# Machine-learning estimates for possibly hypothetical materials (not first-principles results)

Formula	Method	Remark	RI at 633 nm
amorphous Mg78La22 oxide	ML-r2SCAN with HSE06's shift	a learned potential made the glass; this method failed a lab check	1.835